Rough figures, taken from calculations and perturbed at random

[approximate HSE06] 2H-MoS2, C at a S site paired with a Re atom occupying a Mo site (remark: the donor level of Re_Mo is probably too deep): binding energy for all-neutral constituents = 0.92 eV
[approximate HSE06] 2H-WSe2, single N atom replacing Se directly beside one Nb atom in place of a host W atom: charge-conserving binding energy for N_Se(0) + Nb_W(-1) → N_Se–Nb_W(-1) = 0.16 eV
[approximate HSE06] Hf0.5Zr0.5O2 in hafnia's polar orthorhombic form, with Hf and Zr in alternate (001) planes, La substituting for Zr paired with Mg on the Hf site: binding energy (Fermi level at the conduction band's bottom) = -0.19 eV
[approximate HSE06] α-Al2O3, nearest-neighbor pair of a vacant O site and a Si_Al substitution (remark: Si_Al–v_O(-3) can rearrange into a lower defect; Si_Al–v_O can rearrange into a lower defect): energy of the -2/-3 transition above the valence band top = 7.43 eV